Estimates, from a fitted model

# ML-estimated thermal conductivity [W/(m K)]; ML-estimated mean atomic volume [Å³]; ML-estimated formation enthalpy [eV/atom]
As₂BaO₄ (P4/ncc, tetragonal): 1.87, 18.20, -2.0
Zr2PtS6: 13.5, 20.9, -1.3
HfGaCo: 7.3, 15.39, -0.55
Eu2Te0.1S2.9: 1.47, 23.1, -2.1
Al₅SnTeAs₃: 9.9, 25.2, -0.41
Sc₀.₇Lu₁.₃Ge₂O₇: 4.15, 12.65, -2.9
ZnYb₂Se₄: 1.72, 25.8, -1.6
K₂TiO₃: 2.32, 16.61, -2.7
HfH₆O₃F₄ (P1̄, triclinic): 1.39, 9.29, -2.1
TlP₅S₈: 1.32, 23.4, -0.28
Mg₃Sn₈Bi₆Se₁₄S₆: 0.499, 26.3, -0.57
AuI₃ (P2₁/c, monoclinic): 0.71, 37.5, -0.06
LaGa3 (P63/mmc): 21.1, 21.6, -0.59
Hf2TiC3: 32.9, 12.04, -1.0
ScAgS2: 1.37, 19.86, -1.4
KBeSi₃P₅: 8.3, 19.78, -0.44